Compound, Space group, Theory, Specific heat capacity at constant volume cV (T = 298 K) [J/(g K)]
ordered Hf0.5Zr0.5Al3, #123, ML-r2SCAN, 0.412